# Learned estimates of DFT results for possibly hypothetical materials (not first-principles results)

According to ML-r2SCAN+rVV10 with HSE06 band edges, the indium tantalate (−111)/ruthenium aluminide (110) interface has an electron barrier of 1.92 eV. At the ML-r2SCAN+rVV10 with HSE06 band edges level, the lithium gallate (010)/gold (111) interface shows an electron barrier of 2.28 eV. At the ML-r2SCAN+rVV10 with HSE06 band edges level, Sr(111) on K-ended KMgF3(001) (cubic perovskite structure) shows an electron barrier of 2.09 eV. According to ML-r2SCAN+rVV10 with HSE06 band edges, Pd(001) on KMgF3(110) (cubic perovskite structure) has an electron barrier of 4.01 eV. According to ML-r2SCAN+rVV10 with HSE06 band edges, Sn(100) on Li3PO4(110) (lithiophosphate structure) has an electron barrier of 4.87 eV. At the ML-r2SCAN+rVV10 with HSE06 band edges level, the TiO2-terminated barium titanate (001)/molybdenum (110) interface shows an electron barrier of -0.02 eV. At the ML-r2SCAN+rVV10 with HSE06 band edges level, Cu(111) on PbWO4(001) (scheelite structure) shows an electron barrier of 1.38 eV. According to ML-r2SCAN+rVV10 with HSE06 band edges, the β-silicon nitride-structured silicon nitride (10−10)/titanium nitride (001) interface has an electron barrier of 3.22 eV. At the ML-r2SCAN+rVV10 with HSE06 band edges level, the α-cristobalite-structured silica (001)/lithium (110) interface shows an electron barrier of 2.09 eV. At the ML-r2SCAN+rVV10 with HSE06 band edges level, Pt3Sn(111) on YVO4(100) (zircon structure) shows an electron barrier of 0.66 eV. At the ML-r2SCAN+rVV10 with HSE06 band edges level, the bismuth oxide (−101)/scandium trialuminide (111) interface shows an electron barrier of 1.10 eV. At the ML-r2SCAN+rVV10 with HSE06 band edges level, the lead tungstate (001)/platinum (111) interface shows an electron barrier of 2.17 eV.